compound, space group, functional, net magnetic moment [μB/atom]
Pd4IrCo3, R-3m, ML-r2SCAN meta-GGA, 1.053